# A fitted model's guesses for materials that may not exist (not simulated directly)

| Compound | Space group | Case | Method | Remark | Result |
|---|---|---|---|---|---|
| VRu<sub>2</sub>Ir | Ama2 | - | ML-r²SCAN | - | estimated energy band gap 0.0 eV |
| Ti<sub>2</sub>Ta<sub>4</sub>V | P-1 | - | ML-r²SCAN | - | Drude plasma frequency 3.3 eV |
| amorphous Al<sub>2</sub>O<sub>3</sub> covered by crystalline MoRuN<sub>2</sub> | - | - | ML-r²SCAN | a learned potential made the glass; this method failed a lab check | EWF 4.1 eV |
| GaP/Ga<sub>0.6875</sub>Al<sub>0.3125</sub>P heterostructure on a (001) Si<sub>0.25</sub>Ge<sub>0.75</sub> substrate | - | - | ML-HSE06 + SOC | this method failed a lab check | valence band offset (GaP relative to Al<sub>0.3125</sub>Ga<sub>0.6875</sub>P) 0.2 eV |
| Na<sub>2</sub>PtO<sub>3</sub> | Fddd | temperature: 300 | ML-r²SCAN | - | κ<sub>L</sub> (avg., isotopically pure, 300 K, r2SCAN-BTE) 11 W/(m·K) |
| glassy Zr–Se (22 at.% Zr and 78 at.% Se) | - | - | ML-r²SCAN with HSE06's shift | a learned potential made the glass; this method failed a lab check | estimated Tauc gap 1.6 eV |
| Rb<sub>3</sub>Zn<sub>3</sub>SiP<sub>3</sub>O<sub>14</sub> | P-1 | zinc diffusion via vacancies, ion charge: 2, path: the easiest | ML-r²SCAN on a learned potential's paths | - | E<sub>mig</sub> 1.1 eV |
| Li in Ag at 600 K | - | - | ML-r²SCAN | - | GB segregation free energy -0.1 eV |
| MgZr5Sb3 | Pmm2 | - | ML-r²SCAN | - | bulk resistivity at room temperature 68 μΩ·cm |
| Li<sub>2</sub>Te<sub>3</sub>O<sub>9</sub> | P1 | - | ML-r²SCAN | - | modulus of rigidity (G) 49 GPa |
| amorphous SiO2/HfO2 with an oxide layer of 50% Na and 50% P | - | - | ML-r²SCAN | a learned potential made the glass; this method failed a lab check; the HfO2 is largely crystalline | ΔV<sub>th</sub> -1.00 V |
| Imma BaPbO3(121) on R-3 MgTiO3(10-14) | - | - | ML-r²SCAN+rVV10 | this method failed a lab check | work of separation per unit area 1.6 J/m2 |
| NbOCl3 | P42/mnm | - | ML-r²SCAN, quasi-harmonic to first order | - | average linear CTE at 300 K (r2SCAN) 25 ×10⁻⁶ K⁻¹ |
| Ca<sub>2</sub>MgCr<sub>3</sub>Al<sub>4</sub> | P-4m2 | - | ML-r²SCAN | - | Drude plasma frequency 2.8 eV |
| Tb<sub>3</sub>BiRh<sub>4</sub>O<sub>12</sub> | P6<sub>3</sub>/mmc | - | ML-r²SCAN | - | ε(0) 23 |
| Cd<sub>2</sub>LaAgF<sub>8</sub> | I4/mmm | - | ML-r²SCAN | - | clamped-ion dielectric permittivity ε(∞) 2.6 |
| rock-salt LiF (100)/monoclinic As<sub>2</sub>Te<sub>3</sub> (100) interface | - | - | ML-r²SCAN+rVV10 | this method failed a lab check | work of separation per unit area 0.2 J/m2 |
| Sc<sub>4</sub>B<sub>4</sub>TeSe | P6/mmm | (21-30) surface plane | ML-RPBE | - | E<sub>ads</sub>(O) from RPBE -2.3 eV |
| amorphous B<sub>0.1</sub>Al<sub>0.9</sub>N/GaN interface | - | - | ML-r²SCAN with hybrid band edges | a learned potential made the glass; this method failed a lab check | conduction band offset (Al<sub>0.9</sub>B<sub>0.1</sub>N<sub>1</sub> relative to GaN) 1.2 eV |
| RbNdF4 | R-3m | (02-21) surface, from the bulk band edges | ML-r²SCAN+U | 4f levels left out | E<sub>vac</sub> − E<sub>VBM</sub> 8.3 eV |
| glassy magnesium lanthanum oxide (La/(Mg+La) = 0.3) | - | - | ML-r²SCAN | a learned potential made the glass | ΔE<sub>f</sub> -3.0 eV per atom |
| glassy Ga–Ge–P–Te (7 at.% Ga, 29 at.% Ge, 11 at.% P and 53 at.% Te) | - | - | an ML model of a learned potential | - | density ρ 5.2 g/cm³ |
| Zr<sub>6</sub>GaSi | P-6m2 | - | ML-r²SCAN | - | compression modulus 112 GPa |
| amorphous La60Si40 oxynitride with 19% N | - | - | ML-r²SCAN | a learned potential made the glass | ΔE<sub>f</sub> -3.0 eV per atom |
| La2InO | P4/nmm | - | ML-r²SCAN | - | bulk resistivity at room temperature 66 μΩ·cm |
| glassy GaLiSiON (27.9 at.% Ga, 9.9 at.% Li, 9.5 at.% Si, 26.3 at.% O and 26.3 at.% N) | - | - | ML-r²SCAN with HSE06's shift | a learned potential made the glass; this method failed a lab check | estimated Tauc gap 3.3 eV |
| BaBiTeO6 | P312 | - | ML-GGA-PBEsol | - | estimated energy band gap 0.0 eV |
| LaSeF (lanthanum fluoride selenide) | P6<sub>3</sub>/mmc | (0001) surface plane | ML-r²SCAN | - | surface energy per unit area 0.7 J/m2 |
| Ga<sub>0.625</sub>Al<sub>0.375</sub>Sb/MgSe heterostructure on a (001) In<sub>0.625</sub>Ga<sub>0.375</sub>As substrate | - | - | ML-HSE06 + SOC | this method failed a lab check | valence band offset (Al<sub>0.375</sub>Ga<sub>0.625</sub>Sb relative to MgSe) 2.5 eV |
| Ni2Ge on SiGe(001) | - | - | ML-r²SCAN | - | specific interfacial energy 0.7 J/m2 |
| Li<sub>2</sub>HfF<sub>6</sub> (lithium hexafluorohafnate) | C2/c | - | ML-r²SCAN | - | hole effective mass m<sub>h</sub>* 8 m_0 |
| HoAgTe<sub>2</sub> | P3m1 | - | ML-r²SCAN+rVV10 | - | E<sub>form</sub> -1.0 eV per atom |